## HBrO3 (P212121)
ML-r²SCAN+rVV10 and r²SCAN results
maximum longitudinal piezoelectric strain coefficient: 6 pC/N

## HgGa4Sb4S (R3m)
ML-r2SCAN results
maximum longitudinal piezoelectric strain coefficient: 3 pC/N

## ordered K0.4Rb0.6S (Cmm2)
ML-r²SCAN+rVV10 and r²SCAN results
maximum longitudinal piezoelectric strain coefficient: 3 pC/N

## NdAl3(TlO3)4 (R32)
ML-r2SCAN results
maximum longitudinal piezoelectric strain coefficient: 4 pC/N